Predictions of a model fitted to DFT for known or invented materials (not simulated directly).

[ML-r2SCAN meta-GGA] Ru2SnGe (101) in P4/mmm: vacuum work function = 4.59 eV